Predictions of a model fitted to DFT for possibly hypothetical materials:

a-Sc22Hf8.1P4.4Y2.2O63.4 by ML-r2SCAN+rVV10 (remark: a learned potential made the glass) → elastic modulus (E) 125 GPa
Tb2MgCo6Al9 (No. 191) by ML-DFT-r2SCAN → electron-phonon resistivity at 300 K 41.2 micro-ohm cm